At the ML-r2SCAN meta-GGA level, the interchange of one Eu atom and one Si atom in Ba3Si2Eu6O16 in No. 2 (charge: 0) shows a formation energy of a close antisite pair of 3.3 eV.